- PbHfO3/Sr0.5Pb0.5Zr0.5Sn0.5O3 heterostructure, (001) orientation, at the in-plane lattice constant of BaHf0.75Sn0.25O3: an ML model of a dielectric-dependent hybrid + SOC (remark: this method failed a lab check) CBO (Sr0.5Pb0.5Zr0.5Sn0.5O3 relative to PbHfO3) 0.82 eV
- Sr0.5Pb0.5Ti0.75Ge0.25O3/LaAlO3 on NdGaO3(001): an ML model of a dielectric-dependent hybrid + SOC (remark: this method failed a lab check) CBO (LaAlO3 relative to Sr0.5Pb0.5Ti0.75Ge0.25O3) 1.78 eV
- KSb0.5Nb0.5O3/LaIn0.5Sc0.5O3 heterostructure, (001) orientation, at the in-plane lattice constant of KTaO3: an ML model of a dielectric-dependent hybrid + SOC (remark: this method failed a lab check) CBO (LaSc0.5In0.5O3 relative to KNb0.5Sb0.5O3) 2.41 eV
- PbTiO3/Pb0.5Ba0.5HfO3 heterostructure, (001) orientation, at the in-plane lattice constant of KNbO3: an ML model of a dielectric-dependent hybrid + SOC (remark: this method failed a lab check) CBO (Ba0.5Pb0.5HfO3 relative to PbTiO3) 0.97 eV
- KNbO3/LaIn0.25Ga0.75O3 heterostructure, (001) orientation, at the in-plane lattice constant of CaTi0.75Ge0.25O3: an ML model of a dielectric-dependent hybrid + SOC (remark: this method failed a lab check) CBO (LaGa0.75In0.25O3 relative to KNbO3) 2.76 eV
- LaScO3/K0.5Na0.5Ta0.25Nb0.75O3 heterostructure, (001) orientation, at the in-plane lattice constant of La0.5Bi0.5InO3: an ML model of a dielectric-dependent hybrid + SOC (remark: this method failed a lab check) CBO (K0.5Na0.5Ta0.25Nb0.75O3 relative to LaScO3) -2.97 eV
- β-Al0.25In0.25Ga1.5O3/β-AlGa0.75In0.25O3 heterostructure, (−201) orientation, at the in-plane lattice constant of β-Ga2O3: an ML model of a dielectric-dependent hybrid + SOC (remark: this method failed a lab check) CBO (β-AlIn0.25Ga0.75O3 relative to β-Al0.25In0.25Ga1.5O3) 0.52 eV
- CaSnO3/K0.5Ag0.5Ta0.5Nb0.5O3 heterostructure, (001) orientation, at the in-plane lattice constant of NdGaO3: an ML model of a dielectric-dependent hybrid + SOC (remark: this method failed a lab check) CBO (K0.5Ag0.5Ta0.5Nb0.5O3 relative to CaSnO3) -1.23 eV
- KNbO3/SrHfO3 heterostructure, (001) orientation, at the in-plane lattice constant of PbZr0.75Ti0.25O3: an ML model of a dielectric-dependent hybrid + SOC (remark: this method failed a lab check) CBO (SrHfO3 relative to KNbO3) 3.01 eV
- PbTi0.5Sn0.5O3/Ba0.5Pb0.5Zr0.5Sn0.5O3 heterostructure, (001) orientation, at the in-plane lattice constant of BaZr0.75Hf0.25O3: an ML model of a dielectric-dependent hybrid + SOC (remark: this method failed a lab check) CBO (Ba0.5Pb0.5Zr0.5Sn0.5O3 relative to PbSn0.5Ti0.5O3) 1.17 eV
- β-In0.25Al0.75GaO3/β-Ga1.25Al0.75O3 heterostructure, (−201) orientation, at the in-plane lattice constant of β-Al1.5In0.5O3: an ML model of a dielectric-dependent hybrid + SOC (remark: this method failed a lab check) CBO (β-Al0.75Ga1.25O3 relative to β-Al0.75In0.25GaO3) 0.03 eV
- LaGa0.25In0.75O3/LaScO3 on PbSnO3(001): an ML model of a dielectric-dependent hybrid + SOC (remark: this method failed a lab check) CBO (LaScO3 relative to LaGa0.25In0.75O3) 1.11 eV
- PbHfO3/YInO3 heterostructure, (001) orientation, at the in-plane lattice constant of SrTiO3: an ML model of a dielectric-dependent hybrid + SOC (remark: this method failed a lab check) CBO (YInO3 relative to PbHfO3) 1.26 eV
- PbTi0.5Sn0.5O3/BaTi0.75Hf0.25O3 heterostructure, (001) orientation, at the in-plane lattice constant of Sr0.5Pb0.5ZrO3: an ML model of a dielectric-dependent hybrid + SOC (remark: this method failed a lab check) CBO (BaHf0.25Ti0.75O3 relative to PbSn0.5Ti0.5O3) -0.40 eV
- AcInO3/CaSn0.5Ge0.5O3 on Ba0.5Pb0.5Hf0.25Sn0.75O3(001): an ML model of a dielectric-dependent hybrid + SOC (remark: this method failed a lab check) CBO (CaSn0.5Ge0.5O3 relative to AcInO3) -1.49 eV
- β-AlGaO3/β-In0.5Al1.5O3 heterostructure, (001) orientation, at the in-plane lattice constant of β-Al0.25Ga1.75O3: an ML model of a dielectric-dependent hybrid + SOC (remark: this method failed a lab check) CBO (β-Al1.5In0.5O3 relative to β-AlGaO3) -0.12 eV
- AgTa0.25Nb0.75O3/LaScO3 on BaSn0.25Ti0.75O3(001): an ML model of a dielectric-dependent hybrid + SOC (remark: this method failed a lab check) CBO (LaScO3 relative to AgTa0.25Nb0.75O3) 3.02 eV
- β-Al1.25In0.5Ga0.25O3/β-AlGa0.75In0.25O3 heterostructure, (−201) orientation, at the in-plane lattice constant of β-Al1.5In0.5O3: an ML model of a dielectric-dependent hybrid + SOC (remark: this method failed a lab check) CBO (β-AlIn0.25Ga0.75O3 relative to β-Al1.25In0.5Ga0.25O3) -0.03 eV
- LaScO3/NaSbO3 heterostructure, (001) orientation, at the in-plane lattice constant of La0.5Bi0.5LuO3: an ML model of a dielectric-dependent hybrid + SOC (remark: this method failed a lab check) CBO (NaSbO3 relative to LaScO3) -3.98 eV
- CaZrO3/BaSnO3 heterostructure, (001) orientation, at the in-plane lattice constant of KTa0.5Sb0.5O3: an ML model of a dielectric-dependent hybrid + SOC (remark: this method failed a lab check) CBO (BaSnO3 relative to CaZrO3) -2.83 eV
- YLuO3/KNbO3 heterostructure, (001) orientation, at the in-plane lattice constant of SrTiO3: an ML model of a dielectric-dependent hybrid + SOC (remark: this method failed a lab check) CBO (KNbO3 relative to YLuO3) -3.88 eV
- SrHf0.5Ti0.5O3/KTaO3 on RaTiO3(001): an ML model of a dielectric-dependent hybrid + SOC (remark: this method failed a lab check) CBO (KTaO3 relative to SrHf0.5Ti0.5O3) -0.93 eV
- SrHfO3/LaScO3 heterostructure, (001) orientation, at the in-plane lattice constant of AgNbO3: an ML model of a dielectric-dependent hybrid + SOC (remark: this method failed a lab check) CBO (LaScO3 relative to SrHfO3) 0.42 eV
- La0.5Bi0.5Ga0.5In0.5O3/PbTiO3 heterostructure, (001) orientation, at the in-plane lattice constant of SrTiO3: an ML model of a dielectric-dependent hybrid + SOC (remark: this method failed a lab check) CBO (PbTiO3 relative to La0.5Bi0.5Ga0.5In0.5O3) -1.22 eV